{"compound": "GaP0.4375As0.5625/In0.1875Al0.8125As0.75Sb0.25 heterostructure, coherently strained to (110)-oriented Ge", "method": "ML-HSE06 with spin–orbit coupling", "remark": "this method failed a lab check", "conduction band offset of In0.1875Al0.8125As0.75Sb0.25 with respect to GaAs0.5625P0.4375 [eV]": -0.2}
{"compound": "LiYGe2O6", "space_group": "I-4m2", "method": "ML-DFT (r2SCAN)", "predicted VBM–CBM gap [eV]": 4.2}
{"compound": "film of Cd (0001) on B-ended VB2 (0001)", "method": "ML-r²SCAN+rVV10", "remark": "this method failed a lab check", "work of separation (WoS) [J/m2]": 1.7}
{"compound": "SrAgScSe3 (101) surface", "space_group": "Pnma", "method": "an ML model of the study of adsorption in HSE06+D4 (starting from r²SCAN+rVV10's structures)", "E_ads of CO (HSE06+D4) [eV]": -0.6}
{"compound": "cubic YB6 (111)/rhombohedral MgCN2 (01-12) interface, lattice match 2", "method": "ML-r²SCAN+rVV10 with HSE06 band edges", "remark": "this method failed a lab check", "Φ_Bn [eV]": 2.1}
{"compound": "titania", "space_group": "P42/mnm", "system": "silicon at the titanium position", "method": "ML-r²SCAN with HSE06 band edges", "remark": "further charges may be stable", "transition level ε(+1/0) measured from the VBM [eV]": 0.4}
{"compound": "Sc2InTe (10-14) surface", "space_group": "R-3m", "method": "ML-DFT (r2SCAN)", "work function Φ [eV]": 3.8}
{"compound": "GaAl3N4", "space_group": "Cm", "method": "ML-DFT (r2SCAN)", "high-frequency dielectric constant ε_∞ (r2SCAN)": 4.5}
{"compound": "a-SiO2/a-HfO2 (oxide layer: 75% Ga + 25% Al)", "method": "ML-DFT (r2SCAN)", "remark": "a learned potential made the glass; this method failed a lab check; the HfO2 is largely crystalline", "threshold-voltage change (ΔV_TH) [V]": 0.15}
{"compound": "Ti5Zn3 (112) surface", "space_group": "P4/mmm", "method": "ML-DFT (r2SCAN)", "work function Φ [eV]": 4.0}
{"compound": "Na6MnTe4", "space_group": "P63mc", "system": "at 300 K", "method": "ML-r²SCAN+rVV10", "isotope-pure lattice thermal conductivity (LTC) [W/(m K)]": 0.7}
{"compound": "Ac3AgSiS7", "space_group": "P63", "method": "ML-r²SCAN+rVV10", "modulus of rigidity [GPa]": 33}